triclinic C5Ag5NIBr (space group P-1) by ML-HSE => predicted energy gap 0.67 eV
1L germanium selenide/AuIn2 (111) by ML-r2SCAN+rVV10 => work of adhesion W_adh for rigid separation 0.65 J m-2
VW2Mo (space group F-43m), (100) surface by ML-r²SCAN => surface energy per unit area 3.65 J m-2
Ca2VO4 (space group Pbam) by ML-HSE => ε∞ 4.09